Surrogate-model predictions

At the estimated HSE06 level, the vanadium–vacancy pair moving on the Si sublattice in SiC in P6₃mc, no. 186 (4H, 2+ charge state) shows a migration barrier of 5.75 eV.
At the ML-HSE06 level, interstitial Ag (Agᵢ) diffusion in ZrO₂ in P4₂/nmc, no. 137 (tetragonal, 1+ charge state) shows a migration barrier of 1.53 eV.
At the ML-predicted r2SCAN level, Fe migration by the interstitial mechanism in HfO2 in P21/c (monoclinic, charge +1) shows a migration barrier of 2.9 eV.
At the ML-estimated HSE06 level, a Na–Ga defect pair (Na_Hf–Ga_Hf) in hafnon (HfSiO₄) (remark: shallow levels aren't counted) shows an ε(-3/-2) − E_v of 2.12 eV.